Estimates, from a fitted model

# ML-estimated band gap [electron volts]; ML-estimated formation enthalpy [eV/atom]; ML-estimated bulk modulus B [GPa]; ML-estimated Debye characteristic temperature [K]
CuAl₀.₉Sn₀.₁S₂, 2.82, -0.94, 89, 360
TlTbS₄, 1.95, -1.09, 43.7, 220
Nd2Hg4Ge2O11, 2.88, -1.85, 105, 270
NaGaGe3S8, 3.12, -0.70, 27.8, 260
Sr₆CaB₆S₂O₂₂, 6.57, -2.93, 81, 460
FeGe2O7Sr2, 2.85, -2.44, 89, 380
ErAsO4 (P21/c), 5.68, -2.72, 144, 440
Al₀.₁₄Ga₀.₈₆As, 1.58, -0.45, 75, 340
Ca₂SmTaO₆, 4.52, -3.48, 145, 450
Ga2S2.94Se0.06, 2.98, -1.03, 47.0, 310
Pb0.39Fe0.61O2, 1.16, -1.24, 154, 400
Sr₃Al₂As₄, 1.57, -1.08, 49.5, 270
Rb2TlVS4 (Fddd), 1.99, -1.05, 19.4, 160
ErMgS₃, 2.92, -1.92, 69, 310
Ba₀.₂Ca₁.₈CdP₂, 1.85, -1.04, 54, 330
Sr₀.₈Ca₀.₂TiN₂, 1.60, -1.52, 117, 450
La2MnNiS6, 0.79, -1.60, 68, 290
Ge0.1179Si0.0131Sn0.797Mn0.072Te, 0.38, -0.29, 34.7, 180
Ba₂V₂.₈As₀.₂O₉, 2.07, -2.80, 53, 340
Na₂NiSe₄Ta, 1.25, -0.92, 25.3, 170
Sn₂SbS₁.₉O₀.₁I₃, 1.60, -0.42, 19.6, 140
KLaSiO4, 6.84, -3.31, 82, 430
KCs₃TiTe₄, 1.95, -1.16, 12.1, 110
InAs0.44P0.56 (F-43m), 0.90, -0.34, 64, 270
ZnO0.44S0.56, 2.96, -1.35, 99, 360
TeInVO₆, 3.16, -1.81, 69, 330
Cu₃Sb₀.₄Ge₀.₆S₄, 1.19, -0.34, 75, 310
CoP(SO₄)₂, 4.16, -1.69, 48.8, 440
Cs₂.₄Na₃.₆InAs₃, 0.81, -0.58, 23.1, 190
La₆WO₁₂, 3.64, -3.52, 127, 370
Mg0.92Cs0.08S, 4.76, -1.72, 56, 400
Sr₄V₂(Te₂O₇)₃, 2.90, -2.05, 52, 300